Estimates for ideal, clean interfaces

Q: What does ML-predicted r2SCAN+rVV10 give for orthorhombic BaH2(011) covered by orthorhombic W2C(101) (remark: this method failed a lab check: work of separation)?
A: The work of separation is 2.28 J/m².

Q: What does ML-predicted r2SCAN+rVV10 give for monoclinic Cu2GeS3(010) covered by ferroelectric orthorhombic HfO2(100)?
A: The work of separation is 0.85 J/m².

Q: What does ML-predicted r2SCAN+rVV10 give for cubic YPt3(111) covered by hexagonal NiAs(10-10)?
A: The work of separation is 2.59 J/m².

Q: What does ML-predicted r2SCAN+rVV10 give for half-Heusler YNiSb(100) covered by α-B6O(0001)?
A: The work of separation is 2.54 J/m².

Q: What does ML-predicted r2SCAN+rVV10 give for orthorhombic AlInN2(110) [wurtzite (10-10)] covered by A15 Nb3Au(100) (remark: this method failed a lab check: work of separation)?
A: The work of separation is 3.31 J/m².

Task: estimate the ML-predicted r2SCAN+rVV10 result for hexagonal LaSeF(10-12) covered by cubic TaN(100) (remark: this method failed a lab check: work of separation).
Answer: work of separation 1.14 J/m²

Q: What does ML-predicted r2SCAN+rVV10 give for monoclinic TaON(100) covered by cubic TaC(100) (remark: this method failed a lab check: work of separation)?
A: The work of separation is 1.32 J/m².

Task: estimate the ML-predicted r2SCAN+rVV10 result for tetragonal WSi2(001) covered by β′-TaRu(101).
Answer: work of separation 4.42 J/m²

Task: estimate the ML-predicted r2SCAN+rVV10 result for α-Pt2Si(112) covered by tetragonal Nb5Se4(100).
Answer: work of separation 0.89 J/m²

Task: estimate the ML-predicted r2SCAN+rVV10 result for I41/amd Mo2N(101) on I4/mcm CuAl2(101).
Answer: work of separation 4.62 J/m²

Task: estimate the ML-predicted r2SCAN+rVV10 result for fluorite-type PrH2(110) covered by cubic TiW(110) [bcc (110)].
Answer: work of separation 2.21 J/m²

Q: What does ML-predicted r2SCAN+rVV10 give for trigonal Ti3O(0001) covered by cubic Laves phase HfMo2(111)?
A: The work of separation is 5.83 J/m².